The following values are all machine-learning estimates of the named functional's results, rather than calculations or measurements. Some random noise has been added.

Applied to a complex of a single Pd interstitial and Zr at an interstitial site at nearest-neighbour separation in Ga2O3, estimated HSE06 gives the pair stabilization energy (energy saved by combining two neutral defects into a neutral complex) as 0.5 eV.
For the Sb_O substitutional defect and the N interstitial on neighbouring sites in wurtzite BeO, we find the estimated HSE06 binding energy (drop in energy from two distant neutral defects to one neutral pair) to be about 2.59 eV.
For the binding energy (energy released when two neutral defects form a neutral pair) of substitutional F on the O site and a single Pd interstitial side by side in Hf0.5Zr0.5O2 in hafnia's polar orthorhombic form, with Hf and Zr in alternate (001) planes, estimated HSE06 yields 0.8 eV.
The defect-pair binding energy for the centre in monolayer MoSe2 resulting from the capture of a single Ti adatom by the Mo monovacancy (remark: all defects neutral), according to estimated HSE06, is 6.9 eV.
Within estimated HSE06, the binding energy for the Au interstitial immediately neighbouring C at a site normally held by Zr in ZrSiO4 (I41/amd) (remark: all defects neutral) comes to about 3.4 eV.
Checked the estimated HSE06 neutral-state binding energy for Te occupying one O site and interstitial Li on neighbouring sites in bixbyite In2O3 and got -0.40 eV.
